Rough figures, taken from calculations and perturbed at random

Formula & Symmetry & System & Theory & Remark & Result \\
\hline
alpha-Al2O3 & R-3c & La on Al's site next to Zr on Al's site & approximate HSE06 & some electrons of La_Al–Zr_Al(-2) may be the host's own & association energy for La_Al⁰ + Zr_Al¹⁻ + e⁻ → (La_Al–Zr_Al)²⁻ (> 0 is attractive) 0.62 eV \\
zinc-blende GaAs & F-43m & C on As's site next to Si on Ga's site & approximate HSE06 & - & association energy for neutral defects (> 0 is attractive) 1.84 eV \\